# Surrogate-model predictions for possibly hypothetical materials (not calculations)

Ag4P2S7 (space group C2/c), N on S's site
functional: ML-HSE06
remark: further charges may be stable
(−/0) CTL above the VBM: 0.3 eV